Machine-learning estimates, not calculations

ML-estimated HSE06 run on 4H-SiC (P63mc), Te_Si substitution paired with interstitial Na (remark: shallow levels aren't counted) finished: ε(0/-1) above the valence band maximum = 3.13 eV
surrogate HSE06 run on monoclinic HfO2 (P21/c), Cu on Hf's site next to interstitial N (remark: shallow levels aren't counted) finished: position of the -1/-2 level above the VBM = 3.08 eV
estimated HSE06 run on diamond cubic Si (Fd-3m), Pd on Si's site next to interstitial Si finished: pair binding energy at total charge 0 = 2.47 eV
ML-estimated HSE06 run on anatase TiO2, Hf_Ti-Te_O pair finished: charge-conserving binding energy for Hf_Ti(0) + Te_O(+2) → Hf_Ti–Te_O(+2) = -0.04 eV
ML-predicted r2SCAN run on wurtzite ZnO, Ti_i^+2 finished: activation energy for migration = 1.09 eV
ML-estimated HSE06 run on HfZrO4 (Pc), complex of Cd on the Zr sublattice and the Ta_Hf substitutional defect at nearest-neighbour separation, an ordered alloy finished: charge-conserving binding energy for Cd_Zr(-2) + Ta_Hf(-3) → Cd_Zr–Ta_Hf(-5) = -0.54 eV
ML-predicted HSE06 run on α-quartz SiO2, substitutional Y on the Si sublattice paired with a vacancy on the Si site finished: pair binding energy (Y_Si(-1) + v_Si(-2) → Y_Si–v_Si(-3)) = 0.98 eV
ML-predicted HSE06 run on monoclinic ZrO2, single Mn atom replacing Zr adjacent to an extra F atom between lattice sites (remark: shallow levels aren't counted) finished: location of ε(0/-1) above the valence band edge = 1.6 eV
surrogate HSE06 run on α-Al2O3, Hf substituting for Al as a nearest neighbour of Y on the Al sublattice finished: binding energy associated with Hf_Al(+1) + Y_Al(0) → Hf_Al–Y_Al(+1) = 0.19 eV
estimated HSE06 run on wurtzite GaN, vacancy on the Ga sublattice directly beside the In-on-Ga substitution finished: binding energy (positive if they attract) (In_Ga(0) + v_Ga(-3) → In_Ga–v_Ga(-3)) = 0.09 eV